# Predictions of a model fitted to DFT for possibly hypothetical materials (not simulated directly)

Compound  Space group  Case  Functional  Remark  Result
InHf$_4$N$_3$  Cmcm  neutral In monovacancy, In-rich  ML-DFT-r2SCAN  -  formation energy 1.94 eV
Pd$_3$B (001)/SrCaGe (101) interface  -  -  ML-r2SCAN+rVV10 with HSE06 band edges  this method failed a lab check  electron barrier 0.48 eV
Ba$_3$Ca$_3$As$_4$P$_2$  P$\bar{6}$2m  -  ML-r2SCAN+rVV10  -  formation energy -1.28 eV per atom
amorphous SiO$_2$/HfO$_2$ with a mixed-oxide dipole layer (50% C, 50% Gd)  -  -  ML-DFT-r2SCAN  a learned potential made the glass; this method failed a lab check; the HfO2 is largely crystalline  threshold shift -0.480 V
LiCuCo$_2$Te$_4$ (001)  I$\bar{4}$  -  ML-DFT-r2SCAN  -  surface energy 0.40 J/m²
Ba$_4$Sr$_4$Mg  I4/m  -  ML-DFT-r2SCAN  -  plasma frequency 1.65 eV
amorphous Ca32Ce30Al24Si14 oxynitride with 19% N  -  -  ML-r2SCAN with HSE06's shift  a learned potential made the glass; this method failed a lab check  predicted Tauc gap 3.66 eV
a-Al$_{0.5}$Si$_{0.5}$O$_{1.55}$N$_{0.13}$  -  -  ML-DFT-HSE06  a learned potential made the glass  predicted gap with tail states 4.92 eV